Estimates, from a fitted model

# ML-estimated band-gap energy [eV]; ML-estimated room-temperature thermal conductivity [W/(m K)]
Si2.97Ge0.03N3.71O0.22 = 5.45 31.3
K5RbTe3 = 2.40 1.65
Ti$_{2}$Y$_{2}$IO$_{9}$ = 3.37 1.58
LiCu3PSe4 = 1.91 1.17
hexagonal W$_{3}$Pb$_{4}$S$_{9}$Cl$_{2}$ (P6$_{3}$) = 1.44 1.10
NbNa$_{7}$As$_{4}$ = 1.27 1.47
In$_{0.98}$Bi$_{0.02}$Br = 2.00 0.54
Ag$_{2}$SrGeSe$_{4}$ = 1.38 0.51
GaSb$_{0.47}$As$_{0.53}$ = 0.80 12.9
MoNaAs$_{2}$O$_{7}$ = 3.21 1.79
Ba$_{2}$ErSb$_{0.95}$I$_{0.05}$O$_{6}$ = 4.26 3.39
Fe$_{1.6}$Sb$_{0.4}$O$_{3}$ = 2.07 5.4
SbSe0.8S0.2 (P21/c) = 0.86 0.78
Fe$_{3}$TlTmNd$_{6}$S$_{14}$ = 1.12 1.03
Ho$_{2}$Te$_{3}$ = 0.95 1.36
BiGdAs$_{2}$O$_{8}$ = 3.91 2.13
WSrS$_{4}$ = 2.27 1.82
SiSe$_{0.05}$O$_{1.95}$ = 7.36 4.61
ReSTe$_{0.1}$Se$_{0.9}$ = 1.24 8.9
tetragonal PtS$_{1.6}$O$_{0.4}$ (P4$_{2}$/mnm) = 0.88 22.2
Cu$_{1.9404}$Co$_{0.0196}$Zn$_{0.99}$O$_{0.28}$Si$_{0.74}$Se$_{4}$ = 1.83 1.54
FeN$_{5}$O$_{14}$ = 3.04 2.54
AgGa$_{2}$LiS$_{4}$ = 3.11 1.86
orthorhombic GaSmMg$_{2}$Te$_{5}$ (Cmc2$_{1}$) = 1.16 0.82
zero-dimensional perovskite SnCs$_{4}$Br$_{6}$ = 3.67 0.302
RbZn1.95Mn0.05BCl2O3 = 6.01 2.25
Na0.9Ag0.1InTe2O6 = 3.79 1.40
Pr$_{2}$Si$_{3}$O$_{3}$N$_{4}$ = 4.53 4.74
NdTeI = 1.97 1.09
Li3PCl2O6 = 6.73 1.69
B2Cl2O3Sn = 4.10 3.96
CuGeAsSe = 0.92 4.37